Surrogate-model predictions

| formula | space group | case | theory | migration barrier [eV] |
|---|---|---|---|---|
| rock-salt MgO | Fm-3m, cubic | interstitial C diffusion, charge state +2 | surrogate HSE06 | 1.87 |
| monoclinic ZrO2 | P2_1/c, monoclinic | migration of the Ni_Zr–V_Zr pair, charge state +2 | estimated r2SCAN | 3.13 |
| fluorite-type NiSi2 | Fm-3m, cubic | migration of the Sn_Si–V_Si pair | surrogate r2SCAN | 1.82 |
| zinc-blende CdTe | F-43m, cubic | migration of the Zr_Cd–V_Cd pair, charge state 0 | ML-predicted r2SCAN | 1.33 |
| hcp Ru | P6_3/mmc, hexagonal | migration of the K_Ru–V_Ru pair | estimated r2SCAN | 2.6 |
| zircon-type ZrSiO4 | I4_1/amd, tetragonal | migration of the Br_O–V_O pair, charge state +3 | ML-r2SCAN | 2.87 |
| bulk 2H-WS2 | P6_3/mmc, hexagonal | interstitial Si diffusion, charge state 0 | ML-estimated HSE06 | 0.84 |
| monoclinic HfO2 | P2_1/c, monoclinic | interstitial Si diffusion, charge state 0 | ML-estimated HSE06 | 2.26 |
| 4H-SiC | P6_3mc, hexagonal | migration of the Ba_C–V_C pair, charge state +2 | ML-estimated r2SCAN | 5.65 |
| Ga2O3 | C2/m | Co migration by the interstitial mechanism, β-phase, charge +2 | ML-r2SCAN | 0.27 |
| zinc-blende ZnTe | F-43m, cubic | migration of the O_Te–V_Te pair, charge state -2 | ML-predicted r2SCAN | 2.17 |
| bulk 2H-MoS2 | P6_3/mmc, hexagonal | interstitial P diffusion, charge state +3 | surrogate r2SCAN | 1.32 |
| HfZrO4 | Pc | I migration by the interstitial mechanism, ordered ferroelectric, charge -1 | ML-HSE06 | 1.11 |
| anatase TiO2 | I4_1/amd, tetragonal | interstitial Au diffusion, charge state +2 | estimated r2SCAN | 1.36 |
| rutile GeO2 | P4_2/mnm, tetragonal | interstitial Cr diffusion, charge state +2 | surrogate HSE06 | 0.95 |
| cuprite Cu2O | Pn-3m, cubic | interstitial Hf diffusion, charge state +2 | ML-predicted HSE06 | 0.99 |
| β-Si3N4 | P6_3/m, hexagonal | interstitial Zr diffusion, charge state 0 | ML-r2SCAN | 0.62 |
| wurtzite BeO | P6_3mc, hexagonal | interstitial vanadium diffusion, charge state +2 | ML-r2SCAN | 1.93 |
| zinc-blende GaSb | F-43m, cubic | migration of the Zr_Ga–V_Ga pair, charge state -4 | ML-r2SCAN | 2.04 |
| zinc-blende ZnSe | F-43m, cubic | interstitial S diffusion, charge state 0 | estimated r2SCAN | 0.68 |
| zircon-type HfSiO4 | I4_1/amd, tetragonal | interstitial vanadium diffusion, charge state +3 | ML-predicted r2SCAN | 0.77 |
| bixbyite In2O3 | Ia-3, cubic | interstitial Ga diffusion, charge state +1 | estimated r2SCAN | 1.08 |
| diamond-cubic Si | Fd-3m, cubic | interstitial B diffusion, charge state 0 | ML-estimated r2SCAN | 0.73 |
| AlAs | F-43m | Ga migration by the interstitial mechanism, zinc-blende, charge +3 | ML-predicted HSE06 | 1.24 |
| ZnO | P63mc | F migration by the interstitial mechanism, wurtzite, charge +1 | surrogate r2SCAN | 1.24 |
| C | Fd-3m | I migration by the vacancy mechanism, diamond-cubic, on C's site, paired with a vacancy of C, charge +1 | estimated HSE06 | 10.64 |